Surrogate-model predictions

According to ML-estimated DFT-r2SCAN, diffusion of Si-site Y via Si vacancies in carborundum (space group F-43m) (3C, 1- charge state) has a migration barrier of 4.64 eV.
According to surrogate DFT-HSE06, O on Hf's site next to interstitial Li in monoclinic HfO2 (space group P21/c) has an association energy (energy cost of separating the pair) for O_Hf²⁺ + Li_i⁺ -> (O_Hf-Li_i)³⁺ of 0.67 eV.